Estimates, from a fitted model

ML-estimated total thermal conductivity [W/(m K)]
silver niobium telluride (Ag₇NbTe₆) 0.34
ZnHf0.02Ge0.98N2Yb0.02O0.03 16
KLa(TeO₄)₂ [C2/c] 2.4
potassium cesium silver selenide (K₀.₀₁Cs₀.₉₉Ag₉Se₅) 0.20
SrCu2S2 [I4/mmm] 1.4
Ga0.86Sb1.14Se0.15 3.8
Cu3NbS1.69Se2.31 2.7
SnV12Lu2Ge19 3.6
lanthanum tin arsenide (LaSnAs) 7.8
Ca3Fe2H12O12 2.8
Y2Zr2O7 2.2
gadolinium dysprosium aluminum oxide (Gd₀.₂₅Dy₀.₇₅AlO₃) [R3̄c] 4.5
LiIn0.9Lu0.1F4 2.6
sodium niobium thallium bromide (Na₃Nb₂Tl₆Br₁₉) 0.28
ZnSnP0.6As1.4 2.9
europium palladium chloride (Eu₄Pd₃Cl₁₄) 1.3
Be₄YB₃O₁₀ 5.2
cerium copper antimonide (CeCu₅Sb) 12
intermetallic LuCoBi 2.0
strontium indium ytterbium oxide (Sr₄In₃YbO₁₀) 2.4
SiHg₂Se₅ 0.56
Sr₂MgBeSiP₄ 2.4
strontium erbium bismuth oxide (Sr₄ErBi₃O₁₀) 1.1
yttrium erbium palladium antimonide (Y₀.₉₄Er₀.₀₆PdSb) 1.9